Rough figures, taken from calculations and perturbed at random.

Note on C on N's site next to Mg on Si's site in beta-Si3N4 (P63/m) (remark: C_N–Mg_Si can rearrange into a lower defect): (1+/0) CTL above the VBM with approximate HSE06 hybrid DFT is about 1.22 eV.
We consider a Cu2WS4/antimonene van der Waals heterostructure (remark: this method failed a lab check: barrier for holes), for which the approximate r2SCAN+rVV10 with HSE06 band edges valence-band edge of antimonene above that of Cu2WS4 is about 1.9 eV.
For Fe at the Ga position next to S at the O position (FeGa–SO) in beta-gallium(III) oxide (C2/m), the pair binding energy for neutral defects (> 0 is attractive) expected from approximate HSE06 hybrid DFT is -0.3 eV.
The entry for a TaRu contact to AlGaN2(0001) (remark: this method failed its lab check) records the approximate r2SCAN with HSE06 band edges Schottky barrier to the conduction band as 1.55 eV.
[approximate HSE06 + SOC] The valence-band edge of In0.125Al0.875As above that of AlAs0.125Sb0.875 for In0.125Al0.875As/AlAs0.125Sb0.875 on InP(001) is -0.61 eV.
Density functional theory with approximate HSE06 hybrid DFT puts the pair binding energy for neutral defects (> 0 is attractive) for a substitutional P impurity next to interstitial H (P_{C}–H_{i}) in carbon (Fd-3m) at 3.03 eV.
